Estimated by a model fitted to DFT

| Formula | Space group | System | Functional | Remark | Result |
|---|---|---|---|---|---|
| bixbyite Sc2O3 | - | diffusion of interstitial C, neutral charge state | estimated HSE06 | - | migration barrier 2.33 eV |
| alpha-quartz SiO2 | P3221 | Nb on Si's site next to a vacancy of Si | ML-predicted HSE06 | - | pair binding energy (Fermi energy at the valence band edge, positive = bound) 2.12 eV |
| wurtzite GaN | P63mc | In on Ga's site next to Ni on Ga's site | estimated HSE06 | - | pair binding energy (Fermi energy at mid-gap, positive = bound) -0.02 eV |
| zinc blende ZnSe | F-43m, cubic | interstitial Ni adjacent to a P dopant on a Se site | surrogate HSE06 | shallow levels aren't counted | ε(-/0) − Ev 1.48 eV |
| polar orthorhombic HfO2 | - | diffusion of interstitial Ru, 1+ charge state | surrogate HSE06 | - | migration barrier 2.64 eV |
| zinc-blende ZnS | F-43m | I on S's site next to interstitial Na | ML-HSE06 | - | pair binding energy (neutral pair from neutral constituents, positive = bound) 0.9 eV |
| ZB GaAs | - | interstitial Li adjacent to a S dopant on an As site | ML-HSE06 | - | pair binding energy (neutral pair from neutral constituents, positive = bound) -0.03 eV |
| m-ZrO2 | - | Se dopant on an O site adjacent to a Ca dopant on a Zr site | surrogate HSE06 | - | pair binding energy (Ca_Zr^{2-} + Se_O^{0} -> (Ca_Zr–Se_O)^{2-}, positive = bound) 0.3 eV |
| zinc blende InP | - | diffusion of interstitial Ge, 4+ charge state | estimated HSE06 | - | migration barrier 2.01 eV |
| 2H-AlN | - | Ti dopant on an Al site adjacent to a Cl dopant on a N site | ML-predicted HSE06 | shallow levels aren't counted | ε(0/+) − Ev 5.1 eV |
| rutile SnO2 | - | interstitial vanadium adjacent to a Ta dopant on a Sn site | estimated HSE06 | shallow levels aren't counted | ε(2+/3+) − Ev 1.98 eV |
| diamond cubic Si | Fd-3m, cubic | substitutional Ta adjacent to substitutional S | ML-HSE06 | - | pair binding energy (Fermi energy at the valence band edge, positive = bound) -0.11 eV |